Learned estimates of DFT results for known or invented materials (not first-principles results):

Q: What does ML-DFT (r2SCAN) give for Rb3Ca2Cl2F5 (I4/mmm)?
A: The predicted spin-orbit-corrected direct band-gap energy is 6.14 eV.